{"compound": "strontium ruthenium germanide (SrRu₄Ge₁₂)", "space_group": "R-3m, No. 166", "system": "neutral Ru vacancy (V_Ru), at the Ru-rich extreme", "method": "ML-r2SCAN", "formation energy E_f [eV]": 2.08}
{"compound": "Cd₃Te₂Se", "space_group": "Cc, No. 9", "system": "neutral Se vacancy (V_Se), at the Se-rich extreme", "method": "ML-r²SCAN+rVV10", "formation energy E_f [eV]": 3.02}
{"compound": "zinc tin telluride (Zn₂SnTe₃)", "space_group": "Imm2, No. 44", "system": "neutral Te vacancy (V_Te), at the Te-rich extreme", "method": "ML-r²SCAN+rVV10", "formation energy E_f [eV]": 2.52}
{"compound": "sodium calcium lead selenide (NaCa₄PbSe₄)", "space_group": "P-4, No. 81", "system": "neutral Se vacancy (V_Se), at the Se-rich extreme", "method": "ML-r2SCAN", "formation energy E_f [eV]": 4.50}
{"compound": "Ca2AcSbO6", "space_group": "Pc", "system": "neutral O vacancy, O-rich", "method": "ML-HSE06", "formation energy E_f [eV]": 4.48}
{"compound": "titanium tin antimonide (Ti₄Sn₂Sb)", "space_group": "I4₁/amd, No. 141", "system": "neutral Sb vacancy (V_Sb), at the Sb-rich extreme", "method": "ML-r2SCAN", "formation energy E_f [eV]": 3.44}
{"compound": "BaZnOSe", "space_group": "Cmcm, No. 63", "system": "neutral Zn vacancy (V_Zn), at the Zn-rich extreme", "method": "ML-r2SCAN", "formation energy E_f [eV]": 3.39}
{"compound": "Ga₈SbAs₇", "space_group": "F-43m, No. 216", "system": "neutral As vacancy (V_As), at the As-rich extreme", "method": "ML-r2SCAN", "formation energy E_f [eV]": 3.45}
{"compound": "yttrium indium nitride (YIn₃N₄)", "space_group": "P2/m, No. 10", "system": "neutral N vacancy (V_N), at the N-rich extreme", "method": "ML-r2SCAN", "formation energy E_f [eV]": 0.60}
{"compound": "lanthanum yttrium scandium oxide (LaYSc₂O₆)", "space_group": "Pmn2₁, No. 31", "system": "neutral La vacancy (V_La), at the La-rich extreme", "method": "ML-r2SCAN", "formation energy E_f [eV]": 13.03}
{"compound": "In₄GeSb₂S", "space_group": "I-42m, No. 121", "system": "neutral Ge vacancy (V_Ge), at the Ge-rich extreme", "method": "ML-r²SCAN+rVV10", "formation energy E_f [eV]": 1.67}
{"compound": "scandium aluminum cadmium chloride (ScAl₃Cd₄Cl₁₆)", "space_group": "I-4m2, No. 119", "system": "neutral Cl vacancy (V_Cl), at the Cl-rich extreme", "method": "ML-r²SCAN+rVV10", "formation energy E_f [eV]": 3.37}
{"compound": "Ba₃Ca₂Ge₂N₆", "space_group": "C2/c, No. 15", "system": "neutral N vacancy (V_N), at the N-rich extreme", "method": "ML-r2SCAN", "formation energy E_f [eV]": 1.92}
{"compound": "hafnium titanium carbide (Hf₂TiC₃)", "space_group": "P-3m1, No. 164", "system": "neutral C vacancy (V_C), at the C-rich extreme", "method": "ML-r2SCAN", "formation energy E_f [eV]": 0.84}
{"compound": "Ag₂AlBO₄", "space_group": "P-1, No. 2", "system": "neutral O vacancy (V_O), at the O-rich extreme", "method": "ML-r2SCAN", "formation energy E_f [eV]": 3.93}
{"compound": "radium palladium fluoride (Ra₂PdF₆)", "space_group": "Cmce, No. 64", "system": "neutral F vacancy (V_F), at the F-rich extreme", "method": "ML-r2SCAN", "formation energy E_f [eV]": 4.33}